Values estimated by a neural network for possibly hypothetical materials (not calculations)

We ran ML-r2SCAN with HSE06 band edges on Br(Se) in Sr2In4Se13 (space group Immm) (remark: further charges may be stable) and found that its transition level above valence band (+1/0) is 0.77 eV.
When Nb(Po) in polonium dioxide (space group Fm-3m) is calculated with ML-r2SCAN with HSE06 band edges (remark: further charges may be stable), the transition level above valence band (+1/0) is 2.56 eV.
When F(O) in La3YO6 (space group R-3) is calculated with ML-r2SCAN with HSE06 band edges (remark: further charges may be stable), the transition level above valence band (+1/0) is 4.99 eV.
When As(N) in boron nitride (space group P63/mmc) is calculated with ML-r2SCAN meta-GGA (remark: further charges may be stable), the transition level above valence band (+1/0) is 0.68 eV.
When F(S) in Mo2SeS3 (space group P3m1) is calculated with ML-HSE06 hybrid DFT (remark: further charges may be stable), the transition level above valence band (+1/0) is 0.55 eV.
We ran ML-HSE06 hybrid DFT on H(Pd) in Cs2PdH2 (space group I4/mmm) (remark: further charges may be stable) and found that its transition level above valence band (+1/0) is 1.44 eV.
When F on O's site in HBePO4 (space group Pna21) is calculated with ML-r2SCAN with HSE06 band edges (remark: further charges may be stable), the transition level above valence band (+1/0) is 4.78 eV.
When Mg(i) in Re2MgS6 (space group C2/m) is calculated with ML-HSE06 hybrid DFT (remark: further charges may be stable), the transition level above valence band (+1/0) is 1.13 eV.
When vanadium incorporated on the In sublattice in AgCuInGaTe4 (space group I-4) is calculated with ML-HSE06 hybrid DFT (remark: further charges may be stable), the transition level above valence band (+1/0) is 0.01 eV.
When F(O) in X1 phase yttrium orthosilicate is calculated with ML-r2SCAN with HSE06 band edges (remark: further charges may be stable), the transition level above valence band (+1/0) is 5.66 eV.
When Sr(Ag) in NaAg2Fe5S9 (space group P21) is calculated with ML-r2SCAN+rVV10 with HSE06 band edges (remark: further charges may be stable), the transition level above valence band (+1/0) is 1.68 eV.
When Co(Cu) in Cu2CdSiTe4 (space group I-42m) is calculated with ML-r2SCAN+rVV10 with HSE06 band edges (remark: further charges may be stable), the transition level above valence band (+1/0) is 0.50 eV.
We ran ML-r2SCAN+rVV10 with HSE06 band edges on F(Se) in Sr3Bi2Se6 (space group Cmcm) (remark: further charges may be stable) and found that its transition level above valence band (+1/0) is 1.29 eV.
We ran ML-DD-RSH-CAM on Li(i) in ScV3O9 (space group P21/m) (remark: further charges may be stable) and found that its transition level above valence band (+1/0) is 3.22 eV.
When S(i) in CdMg3S4 (space group P-43m) is calculated with ML-HSE06 hybrid DFT (remark: further charges may be stable), the transition level above valence band (+1/0) is 0.64 eV.
We ran ML-HSE06 hybrid DFT on F on O's site in Tl6UO12 (space group R-3) (remark: further charges may be stable) and found that its transition level above valence band (+1/0) is 1.66 eV.
When Cl(S) in Al4C2SeS (space group I-4) is calculated with ML-HSE06 hybrid DFT (remark: further charges may be stable), the transition level above valence band (+1/0) is 2.27 eV.
We ran ML-r2SCAN with HSE06 band edges on Ca(Se) in CaSeP (space group P63/mmc) (remark: further charges may be stable) and found that its transition level above valence band (+1/0) is 0.95 eV.
We ran ML-DD-RSH-CAM on Ca(Rb) in rubidium hydride (space group Fm-3m) (remark: further charges may be stable) and found that its transition level above valence band (+1/0) is 5.45 eV.
When interstitial H in CdInPSe (space group R3m) is calculated with ML-HSE06 hybrid DFT (remark: further charges may be stable), the transition level above valence band (+1/0) is 1.36 eV.
When Pt(i) in titanium dioxide (space group Pbca) is calculated with ML-HSE06 hybrid DFT (remark: further charges may be stable), the transition level above valence band (+1/0) is 3.11 eV.
When Si(i) in Li2SiS3 (space group Cc) is calculated with ML-HSE06 hybrid DFT (remark: further charges may be stable), the transition level above valence band (+1/0) is 2.13 eV.
When N(O) in MgGe3O4 (space group P-1) is calculated with ML-r2SCAN with HSE06 band edges (remark: further charges may be stable), the transition level above valence band (+1/0) is 0.04 eV.
When O on Se's site in Ba2P2Se6 (space group P21/c) is calculated with ML-r2SCAN+rVV10 with HSE06 band edges (remark: further charges may be stable), the transition level above valence band (+1/0) is 0.11 eV.